Values estimated by a neural network for materials that may not exist

When K3 Li1 Mo6 Se8 in P-1, no. 2 is calculated with ML-HSE06, the optical dielectric constant is 8.
We ran ML-HSE06 on Bi1 Br1 Te1 in Pmmn, no. 59 and found that its optical dielectric constant is 12.
We ran ML-r2SCAN on As2 Cd1 Ge1 O14 Ti3 in P21/m, no. 11 and found that its optical dielectric constant is 4.7.
When K1 O6 Pb1 V1 Zr1 in R3m, no. 160 is calculated with ML-r2SCAN, the high-frequency dielectric constant ε∞ (r2SCAN) is 5.6.